Formula	Method	Electron injection barrier [eV]
TiN(001) on GaPO4(01−12) (berlinite structure)	ML-r2SCAN+rVV10 with HSE06 band edges	1.82